Estimated by a model fitted to DFT

{"compound": "R-3c Ni3C(10-14) on P4/mmm CoPt(101)", "method": "surrogate r2SCAN+rVV10", "ideal work of separation [J/m2]": 3.8}
{"compound": "I4/mmm La2BiO2(101) on P-3m1 SrZn2P2(0001)", "method": "surrogate r2SCAN+rVV10", "remark": "this method failed a lab check: work of separation", "ideal work of separation [J/m2]": 0.9}
{"compound": "Ni3Ge(111) [Pm-3m] on top of AlTaO4(010) [Pbcn]", "method": "surrogate r2SCAN+rVV10", "remark": "this method failed a lab check: work of separation", "ideal work of separation [J/m2]": 1.3}
{"compound": "LaFeO3(100) [Pnma] on top of Bi2SiO5(110) [Cmc21]", "method": "surrogate r2SCAN+rVV10", "ideal work of separation [J/m2]": 1.4}
{"compound": "P-3m1 Ag2F(10-10) on Fm-3m VN(100)", "method": "surrogate r2SCAN+rVV10", "ideal work of separation [J/m2]": 1.9}
{"compound": "Al(100) [Fm-3m] on top of ZnCr2O4(110) [Fd-3m]", "method": "surrogate r2SCAN+rVV10", "remark": "this method failed a lab check: work of separation", "ideal work of separation [J/m2]": 2.3}
{"compound": "Fm-3m Co(100) on P6/mmm TaB2(10-12)", "method": "surrogate r2SCAN+rVV10", "ideal work of separation [J/m2]": 3.9}
{"compound": "TiGa3(101) [I4/mmm] on top of Pd3Te2(021) [Cmcm]", "method": "surrogate r2SCAN+rVV10", "ideal work of separation [J/m2]": 2.5}
{"compound": "Sc2C(0001) [P-3m1] on top of Ge(100) [Fd-3m]", "method": "surrogate r2SCAN+rVV10", "remark": "this method failed a lab check: work of separation", "ideal work of separation [J/m2]": 2.8}
{"compound": "P63/mmc Ti2AlN(0001) on Cmcm CsCuO(110)", "method": "surrogate r2SCAN+rVV10", "remark": "this method failed a lab check: work of separation", "ideal work of separation [J/m2]": 0.6}
{"compound": "Ce(001)/VSi2(11−21) stack", "method": "surrogate r2SCAN+rVV10", "remark": "this method has passed no lab check, and failed one on pairs that react", "ideal work of separation [J/m2]": 3}
{"compound": "Pm-3m SrTl(110) on P-3m1 Ti2O(01-11)", "method": "surrogate r2SCAN+rVV10", "ideal work of separation [J/m2]": 1.6}
{"compound": "Pm-3m ScPt3(110) on C2/c BiO2(100)", "method": "surrogate r2SCAN+rVV10", "remark": "this method failed a lab check: work of separation", "ideal work of separation [J/m2]": 3.1}
{"compound": "Co(10-10) [P63/mmc] on top of Ba2Bi2O5(100) [P21/c]", "method": "surrogate r2SCAN+rVV10", "remark": "this method failed a lab check: work of separation", "ideal work of separation [J/m2]": 1.4}
{"compound": "SiTe2(0001) [P-3m1] on top of MgAg(100) [Pm-3m]", "method": "surrogate r2SCAN+rVV10", "ideal work of separation [J/m2]": 1.6}
{"compound": "Cmcm YGe(001) on Pnma PdSi(101)", "method": "surrogate r2SCAN+rVV10", "ideal work of separation [J/m2]": 2}
{"compound": "ZrRu(110) [Pm-3m] on top of Ni2In3(01-11) [P-3m1]", "method": "surrogate r2SCAN+rVV10", "ideal work of separation [J/m2]": 2.7}
{"compound": "P4/mmm TiAl(001) on Fd-3m ZrW2(111)", "method": "surrogate r2SCAN+rVV10", "ideal work of separation [J/m2]": 5.8}
{"compound": "Ta5Si3(101) [I4/mcm] on top of MoO2(010) [P21/c]", "method": "surrogate r2SCAN+rVV10", "ideal work of separation [J/m2]": 2.7}
{"compound": "TaB(001) [Cmcm] on top of LaCuO2(11-20) [R-3m]", "method": "surrogate r2SCAN+rVV10", "remark": "this method failed a lab check: work of separation", "ideal work of separation [J/m2]": 2.1}
{"compound": "Co(0001) on W2C(111) (ζ-Fe2N structure)", "method": "surrogate r2SCAN+rVV10", "remark": "this method has passed no lab check, and failed one on pairs that react", "ideal work of separation [J/m2]": 3.9}
{"compound": "Pm-3m YbHg(100) on Pnma HfSi(210)", "method": "surrogate r2SCAN+rVV10", "ideal work of separation [J/m2]": 2.1}
{"compound": "YGe(001) [Cmcm] on top of YMg(110) [Pm-3m]", "method": "surrogate r2SCAN+rVV10", "ideal work of separation [J/m2]": 2}
{"compound": "Be(0001) [P63/mmc] on top of CoAl(110) [Pm-3m]", "method": "surrogate r2SCAN+rVV10", "ideal work of separation [J/m2]": 3.9}